Predictions of a model fitted to DFT for real and hypothetical materials (not first-principles results):

When the β-Ga0.75Al1.25O3/β-Ga0.5Al1.5O3 interface on β-Ga2O3(010) is calculated with an ML model of a dielectric-dependent hybrid + SOC (remark: this method failed a lab check), the CBO (β-Al1.5Ga0.5O3 − β-Al1.25Ga0.75O3) is 0.18 eV.

When the point defect S(Zn) in ordered ZnSe0.75S0.25 (R3m) is calculated with ML-r2SCAN with HSE06 band edges (remark: further charges may be stable), the (0/1+) CTL above the VBM is 0.33 eV.

When Sc2SiO5 (Amm2) is calculated with ML-DFT (r2SCAN), the low-frequency dielectric constant is 11.3.

When C30H32N6PdO4Sb2S4 (P-1) is calculated with ML-hybrid DFT (HSE06), the estimated band gap is 2.80 eV.

We ran ML-HSE06 + SOC on the GaP0.5625As0.4375/Al0.625In0.375As interface on GaAs(110) (remark: this method failed a lab check) and found that its VBO (GaAs0.4375P0.5625 − In0.375Al0.625As) is -0.05 eV.

When the Cr-Ni-Rh-Ir compound CrNiRhIr (Pmm2) is calculated with ML-DFT (r2SCAN), the ωp is 4.89 eV.

When CaBe6BrO12 (Pa-3) is calculated with ML-r2SCAN+rVV10, the estimated band gap is 0.16 eV.

We ran ML-r2SCAN+rVV10 with HSE06 band edges on a film of W (110) on LiTaO3 (11−20) and found that its n-type SBH is 1.25 eV.

We ran ML-r2SCAN with hybrid band edges on a-Y0.7Mg0.3O1.35 on top of 3C-SiC (remark: a learned potential made the glass; this method failed a lab check) and found that its electron tunneling barrier is 2.74 eV.

We ran ML-r2SCAN with HSE06 band edges on interstitial H in Na2O (Pn-3m) (remark: further charges may be stable) and found that its (0/1+) CTL above the VBM is 2.65 eV.

When the GaSb0.4375As0.5625/In0.1875Al0.8125As0.625P0.375 interface on GaAs(110) is calculated with ML-HSE06 + SOC (remark: this method failed a lab check), the CBO (In0.1875Al0.8125As0.625P0.375 − GaAs0.5625Sb0.4375) is -0.01 eV.

We ran ML-DFT (r2SCAN) on the Sm-Ni-Pd compound Sm2Ni2Pd (Immm) and found that its shear modulus G is 24.6 GPa.